Surrogate-model predictions

estimated r2SCAN+rVV10 predicts that K₂Se(111) on SnS₂(0001) has an interfacial work of separation of 0.3 J/m2.
estimated r2SCAN+rVV10 gives P42/mnm IrO2(110) on P213 FeSi(100) (remark: this method failed a lab check: work of separation) an interfacial work of separation of 3.2 J/m2.
estimated r2SCAN+rVV10 gives NbB₂(101̄1) on TaSi₂(0001) an interfacial work of separation of 3.5 J/m2.
estimated r2SCAN+rVV10 gives Im-3m Cr(110) on I-42d SiO2(001) (remark: this method failed a lab check: work of separation) an interfacial work of separation of 2.6 J/m2.
estimated r2SCAN+rVV10 predicts that HoHg(100) on Si(110) (remark: this method failed a lab check: work of separation) has an interfacial work of separation of 3.2 J/m2.
estimated r2SCAN+rVV10 gives Fm-3m Ir2P(110) on Fd-3m ZrMo2(110) an interfacial work of separation of 5.3 J/m2.
estimated r2SCAN+rVV10 gives LuNbO₄(010) on Li₃As(0001) an interfacial work of separation of 0.7 J/m2.
estimated r2SCAN+rVV10 predicts that La(001) in contact with Ti₂N(101) (anti-rutile structure) (remark: this method has passed no lab check, and failed one on pairs that react) has an interfacial work of separation of 2.5 J/m2.
estimated r2SCAN+rVV10 gives NbAu₂(101̄1) on MgI₂(0001) (remark: this method failed a lab check: work of separation) an interfacial work of separation of 0.4 J/m2.
estimated r2SCAN+rVV10 predicts that I41/amd Sn(110) on R-3m B(11-20) (remark: this method failed a lab check: work of separation) has an interfacial work of separation of 2.3 J/m2.
estimated r2SCAN+rVV10 predicts that DyH₂(111) on CaPtO₃(010) (remark: this method failed a lab check: work of separation) has an interfacial work of separation of 4.2 J/m2.
estimated r2SCAN+rVV10 predicts that Pd₄S(001) on ThN(100) has an interfacial work of separation of 3.9 J/m2.
estimated r2SCAN+rVV10 predicts that AuSn(0001) on Tc(0001) has an interfacial work of separation of 3 J/m2.
estimated r2SCAN+rVV10 predicts that MgAg(111) on MgAl₂Se₄(0001) (remark: this method failed a lab check: work of separation) has an interfacial work of separation of 0.4 J/m2.
estimated r2SCAN+rVV10 predicts that Mo₂B(211) on Ba₃In₂O₆(001) (remark: this method failed a lab check: work of separation) has an interfacial work of separation of 1.7 J/m2.
estimated r2SCAN+rVV10 predicts that TiN(100) on ThIr₅(101̄0) has an interfacial work of separation of 2.4 J/m2.
estimated r2SCAN+rVV10 predicts that PaAs₂(001) on Zr₃AlN(001) has an interfacial work of separation of 2.4 J/m2.
estimated r2SCAN+rVV10 gives Ir₃Si₄(100) on NaCl(100) (remark: this method failed a lab check: work of separation) an interfacial work of separation of 0.3 J/m2.
estimated r2SCAN+rVV10 gives Pnma Ir3Si4(100) on Pm-3m SrTiO3(100) (remark: this method failed a lab check: work of separation) an interfacial work of separation of 1.9 J/m2.
estimated r2SCAN+rVV10 predicts that La(001) in contact with GaPO₄(011̄2) (berlinite structure) (remark: this method failed a lab check: a work of adhesion's change between two substrates) has an interfacial work of separation of 2.2 J/m2.
estimated r2SCAN+rVV10 gives Ag₂F(101̄0) on XeF₂(101) (remark: this method failed a lab check: work of separation) an interfacial work of separation of 0.5 J/m2.
estimated r2SCAN+rVV10 predicts that Rh(111) in contact with CoSi(110) (FeSi structure) (remark: this method has passed no lab check, and failed one on pairs that react) has an interfacial work of separation of 4.2 J/m2.
estimated r2SCAN+rVV10 predicts that Pb(100) on CaAg(010) has an interfacial work of separation of 1.2 J/m2.
estimated r2SCAN+rVV10 gives Zr(0001) in contact with Nb₂C(011̄1) (anti-CdI2 structure) (remark: this method has passed no lab check, and failed one on pairs that react) an interfacial work of separation of 4 J/m2.